Surrogate-model predictions

With ML-predicted r2SCAN+rVV10, we obtain for 1T-PtTe2(0001) on a hexagonal Zr5Ge3(0001) substrate a W_sep of 2.01 J/m². With ML-predicted r2SCAN+rVV10, we obtain for hexagonal PdTe(10-11) on a rhombohedral RbLuSe2(11-20) substrate (remark: this method failed a lab check: work of separation) a W_sep of 0.78 J/m². Calculations on CrB-type TaB(010) on a cubic LiZn(100) substrate with ML-predicted r2SCAN+rVV10 yield a W_sep of 3.23 J/m². Calculations on monoclinic As2S3(010) on an orthorhombic CaB2O4(001) substrate with ML-predicted r2SCAN+rVV10 yield a W_sep of 0.33 J/m². Calculations on hexagonal NbB2(10-11) on a monoclinic BaBiO3(111) substrate with ML-predicted r2SCAN+rVV10 (remark: this method failed a lab check: work of separation) yield a W_sep of 2.65 J/m². Calculations on orthorhombic AgCuS(001) on an ε-GaSe(0001) substrate with ML-predicted r2SCAN+rVV10 yield a W_sep of 0.24 J/m². Calculations on Fm-3m LuS(100) on P63/mmc PdTe(0001) with ML-predicted r2SCAN+rVV10 yield a W_sep of 2.12 J/m². Calculations on β′-TaRu(111) on a fcc Pt(110) substrate with ML-predicted r2SCAN+rVV10 yield a W_sep of 6.72 J/m². With ML-predicted r2SCAN+rVV10, we obtain for Sb(0001)/polar orthorhombic hafnia-type ZrO2(110) (remark: this method failed a lab check: a work of adhesion's change between two substrates) a W_sep of 0.51 J/m². With ML-predicted r2SCAN+rVV10, we obtain for bcc Nb(110) on an orthorhombic RuP2(010) substrate (remark: this method failed a lab check: work of separation) a W_sep of 3.91 J/m². Calculations on cubic ScAl3(100) on a tetragonal CdZnTe2(001) [zincblende (100)] substrate with ML-predicted r2SCAN+rVV10 (remark: this method failed a lab check: work of separation) yield a W_sep of 0.9 J/m². Calculations on P4/mmm TaRu(101) on R-3m PdCoO2(0001) with ML-predicted r2SCAN+rVV10 yield a W_sep of 5.68 J/m². Calculations on C40 NbGe2(10-11) on an orthorhombic TlAgTe(100) substrate with ML-predicted r2SCAN+rVV10 (remark: this method failed a lab check: work of separation) yield a W_sep of 0.99 J/m². With ML-predicted r2SCAN+rVV10, we obtain for Au(001)/ThO2(111) (remark: this method failed a lab check: a work of adhesion's change between two substrates) a W_sep of 0.81 J/m². Calculations on Pmmn RuB2(110) on Cmcm NiB(111) with ML-predicted r2SCAN+rVV10 yield a W_sep of 3.38 J/m². Calculations on cubic TaIr3(100) on a hexagonal SrPd5(10-10) substrate with ML-predicted r2SCAN+rVV10 yield a W_sep of 4.55 J/m². Calculations on cubic BaNbO3(110) on a cubic ZrOS(110) substrate with ML-predicted r2SCAN+rVV10 (remark: this method failed a lab check: work of separation) yield a W_sep of 1.84 J/m². With ML-predicted r2SCAN+rVV10, we obtain for ferroelectric orthorhombic HfO2(100) on a rhombohedral BaTiF6(10-10) substrate a W_sep of 1.29 J/m². With ML-predicted r2SCAN+rVV10, we obtain for tetragonal CuMnAs(001) on a WC-type ZrTe(10-10) substrate a W_sep of 1.5 J/m². Calculations on cubic K2SiF6(111) on a trigonal MgI2(0001) substrate with ML-predicted r2SCAN+rVV10 yield a W_sep of 0.16 J/m². With ML-predicted r2SCAN+rVV10, we obtain for P42/n Hf3Ge(100) on Pm-3m TbHg(100) a W_sep of 3.32 J/m². Calculations on R-3m MoB2(01-12) on Pm-3m Po(100) with ML-predicted r2SCAN+rVV10 yield a W_sep of 1.59 J/m². With ML-predicted r2SCAN+rVV10, we obtain for cubic LaH2(111) on a hexagonal NbAu2(10-10) substrate a W_sep of 2.33 J/m². Calculations on orthorhombic IrGe(101) on a trigonal Ta2C(01-11) substrate with ML-predicted r2SCAN+rVV10 yield a W_sep of 3.66 J/m². With ML-predicted r2SCAN+rVV10, we obtain for rhombohedral Bi2Se3(0001) on a hexagonal MoS2(0001) substrate a W_sep of 0.24 J/m². Calculations on cubic ZrB12(110) on a rhombohedral LaAlO3(11-20) substrate with ML-predicted r2SCAN+rVV10 (remark: this method failed a lab check: work of separation) yield a W_sep of 2.34 J/m². Calculations on Pm-3m LuPd(110) on I-42d CuInSe2(110) with ML-predicted r2SCAN+rVV10 (remark: this method failed a lab check: work of separation) yield a W_sep of 1.83 J/m². Calculations on hexagonal Pd2Si(11-21) on a tetragonal Ta5Si3(101) substrate with ML-predicted r2SCAN+rVV10 yield a W_sep of 3.82 J/m². Calculations on Ni(001) on Ta2C(01−11) (anti-CdI2 structure) with ML-predicted r2SCAN+rVV10 (remark: this method has passed no lab check, and failed one on pairs that react) yield a W_sep of 4.46 J/m². With ML-predicted r2SCAN+rVV10, we obtain for P6422 TaSi2(0001) on Fd-3m MgCu2(111) a W_sep of 4.22 J/m². With ML-predicted r2SCAN+rVV10, we obtain for fcc Pt(110) on an antifluorite K2Te(110) substrate (remark: this method failed a lab check: work of separation) a W_sep of 1.5 J/m². With ML-predicted r2SCAN+rVV10, we obtain for orthorhombic YGe(001) on a hexagonal Cd(0001) substrate a W_sep of 1.38 J/m².